Output of a DFT surrogate for materials that may not exist

ML-GGA-PBEsol run on Na3Lu4YAg2O10 [P-3m1] finished: K0 = 99 GPa
ML-r2SCAN+rVV10 on a learned potential's paths run on CaMgTe2 [P-4m2], Mg_i migration, ion charge: 2, path: the easiest finished: activation energy for migration = 0.44 eV